# Estimates from a network trained on simulations for real and hypothetical materials (not first-principles results)

[ML-r2SCAN] Sr4TiAs6P2Pt15 (P4/mmm): least unscreened plasma energy over polarisations = 1.64 eV
[ML-r2SCAN] FeMo3Zr2 (R-3m): least unscreened plasma energy over polarisations = 3.46 eV
[ML-r2SCAN] Ag7V12Mn7 (R-3m): least unscreened plasma energy over polarisations = 1.74 eV
[ML-r2SCAN] NbAgHf2 (P4/mmm): least unscreened plasma energy over polarisations = 4.30 eV
[ML-r2SCAN+rVV10] SnY2P (Cmcm): least unscreened plasma energy over polarisations = 1.86 eV
[ML-r2SCAN] Mg3CaGe4 (Pm): least unscreened plasma energy over polarisations = 2.33 eV
[ML-r2SCAN] Mg2ZrIn4Sn (I4/mmm): least unscreened plasma energy over polarisations = 5.06 eV
[ML-r2SCAN] Ga2Ag3Mg (Pmmn): least unscreened plasma energy over polarisations = 5.74 eV
[ML-r2SCAN] Al2NiPd8 (C2/m): least unscreened plasma energy over polarisations = 3.51 eV
[ML-r2SCAN] CuIrZr2 (P4/mmm): least unscreened plasma energy over polarisations = 3.89 eV
[ML-r2SCAN] TaTi3N (C2/c): least unscreened plasma energy over polarisations = 2.27 eV
[ML-r2SCAN] MgTa2Fe5W2 (R-3m): least unscreened plasma energy over polarisations = 1.85 eV
[ML-r2SCAN+rVV10] CuPtCa2 (R3m): least unscreened plasma energy over polarisations = 4.21 eV
[ML-r2SCAN] Mg4IrGe (C2/c): least unscreened plasma energy over polarisations = 2.67 eV
[ML-r2SCAN] Ru2ThSb2 (I4/mmm): least unscreened plasma energy over polarisations = 2.77 eV
[ML-r2SCAN] Co2TaGa (P63/mmc): least unscreened plasma energy over polarisations = 1.44 eV
[ML-r2SCAN] SnAuNa (Pnma): least unscreened plasma energy over polarisations = 3.26 eV
[ML-r2SCAN] Ga2Ni8Si (C2/m): least unscreened plasma energy over polarisations = 3.98 eV
[ML-r2SCAN] Ga4Rh2Ca3 (C2/m): least unscreened plasma energy over polarisations = 2.33 eV
[ML-r2SCAN] Ir3Hf2Y2 (R-3m): least unscreened plasma energy over polarisations = 3.58 eV
[ML-r2SCAN] MgRh2Tl2 (P4/nmm): least unscreened plasma energy over polarisations = 3.28 eV
[ML-r2SCAN] Pt4GdB (P6/mmm): least unscreened plasma energy over polarisations = 3.40 eV
[ML-r2SCAN] Zr2LuAs3 (R-3m): least unscreened plasma energy over polarisations = 3.81 eV
[ML-r2SCAN] Ti4CBi2 (I4/mmm): least unscreened plasma energy over polarisations = 1.54 eV